Output of a DFT surrogate (not first-principles results):

Q: What does ML-r²SCAN+U give for a neutral oxygen-site vacancy (V_O) in LiNiBO3 (space group P-6) (O-rich conditions)?
A: The E_f is 6.02 eV.

Task: estimate the ML-DFT-r2SCAN result for a neutral selenium-site vacancy (V_Se) in kesterite-type Cu2ZnGeSe4 (Se-rich conditions).
Answer: E_f 2.28 eV

Q: What does ML-DFT-r2SCAN give for a neutral Sc vacancy in ScZr3C2S2 (space group P3m1) (Sc-rich)?
A: The E_f is 4.52 eV.

Task: estimate the ML-DFT-r2SCAN result for a neutral Bi vacancy in BiGaO5 (space group P-1) (Bi-rich).
Answer: E_f 6.38 eV

Task: estimate the ML-DFT-r2SCAN result for a neutral lanthanum-site vacancy (V_La) in LaIrMg3 (space group I4mm) (La-rich conditions).
Answer: E_f 3.16 eV

Task: estimate the ML-DFT-r2SCAN result for a neutral phosphorus-site vacancy (V_P) in SrK2P4 (space group Fddd) (P-rich conditions).
Answer: E_f 1.39 eV

Q: What does ML-DFT-r2SCAN give for a neutral silicon-site vacancy (v_Si) in VSi2 (space group Cmcm) (Si-rich conditions)?
A: The E_f is 1.82 eV.

Task: estimate the ML-DFT-r2SCAN result for a neutral sulfur-site vacancy (v_S) in Na2V2S7 (space group P-1) (S-rich conditions).
Answer: E_f 0.28 eV

Task: estimate the ML-DFT-r2SCAN result for a neutral oxygen-site vacancy (V_O) in Sc3CuO (space group Cmcm) (O-rich conditions).
Answer: E_f 6.73 eV

Task: estimate the ML-DFT-r2SCAN result for a neutral C vacancy in GdRuC2 (space group Cmcm) (C-rich).
Answer: E_f 0.78 eV

Q: What does ML-r²SCAN+U give for a neutral cobalt-site vacancy (V_Co) in Sr2Co2O5 (space group Ima2) (Co-rich conditions)?
A: The E_f is 3.24 eV.

Task: estimate the ML-r²SCAN+U result for a neutral Cr vacancy in ZnPtCrO3 (space group R3m) (Cr-rich).
Answer: E_f 5.05 eV

Task: estimate the ML-r²SCAN+rVV10 result for a neutral potassium-site vacancy (V_K) in K4CP2O7·2H2O (space group P-4) (K-rich conditions).
Answer: E_f 4.12 eV

Q: What does ML-DFT-r2SCAN give for a neutral Na vacancy in NaCdBSe3 (space group Cc) (Na-rich)?
A: The E_f is 2.97 eV.

Task: estimate the ML-DFT-r2SCAN result for a neutral vanadium-site vacancy (v_V) in VCo3Ge2 (space group P2/c) (V-rich conditions).
Answer: E_f 1.21 eV

Q: What does ML-DFT-r2SCAN give for a neutral selenium-site vacancy (V_Se) in Li2Y5Ag3Se10 (space group Pm) (Se-rich conditions)?
A: The E_f is 2.55 eV.